Estimates for ideal, clean interfaces

surrogate r2SCAN+rVV10 predicts that P6/mmm ThNi2(0001) on Pnma BaCl2(001) (remark: this method failed a lab check: work of separation) has an ideal work of separation (W_sep) of 0.65 J m⁻². surrogate r2SCAN+rVV10 gives Pm-3m PdCu3(111) on Pm-3m TmTl(100) an ideal work of separation (W_sep) of 3.12 J m⁻².